ML-r²SCAN gives the SnB5O7Br3(010) surface in Cmc21, no. 36 (from the bulk band edges) an electron affinity of 3.00 eV.
ML-r²SCAN predicts that the brownmillerite-type Ca2Al2O5(110) surface (from the bulk band edges) has an electron affinity of -0.27 eV.